Rough figures, taken from calculations and perturbed at random

α-Al2O3, diffusing Cu interstitials carrying total charge +2, unpaired electrons: 1 by approximate HSE06 => migration barrier (in all three dimensions) 2.2 eV
Si2N2O, 0 state of mobile interstitial Ge, orthorhombic by approximate HSE06 => migration enthalpy (along [0 0 1]) 0.9 eV
InGaAs2 [P-4m2], antimony migration by the interstitial mechanism, ordered zinc-blende, charge +1 by approximate r2SCAN (remark: The search reached its limit of time before it had tried every likely hop, so a lower path is likelier than usual) => activation energy for migration (along [1 0 0]) 1.15 eV
HfO2, Ta in interstitial configuration in the +5 charge state, monoclinic by approximate r2SCAN => rate-limiting migration barrier (along [1 0 1]) 2.82 eV
BN [F-43m], interstitially diffusing Hf with charge +4, zinc-blende by approximate r2SCAN => migration barrier (in all three dimensions) 4.28 eV
quartz-type GeO2, Ar_i in charge state 0 by approximate r2SCAN => migration barrier (along [0 0 1]) 0.11 eV
litharge-type SnO, interstitial Cr atom [0], unpaired electrons: 2 by approximate r2SCAN (remark: At the lowest form or the saddle a carrier is only weakly bound, and spreads over much of the supercell; If the spin changes on the way, to 4 unpaired electrons, the barrier in r2SCAN in the smaller cell could be as low as 1.52 eV) => migration barrier (within the (0 0 1) plane) 2.08 eV
Cu, vacancy-mediated Re_Cu (V_Cu partner), fcc by approximate r2SCAN (remark: The lowest form has the vacancy as far from the guest as the definition allows, so they may repel, and be kept together only by the definition) => migration barrier (in all three dimensions) 1.72 eV
WSe2 [P63/mmc], Zr interstitial in charge state +2, bulk 2H, unpaired electrons: 2 by approximate r2SCAN (remark: r2SCAN's barrier changed by -0.15 eV from the smaller supercell to the larger, so it may not be converged in the cell's size) => long-range migration barrier (within the (0 0 1) plane) 0.7 eV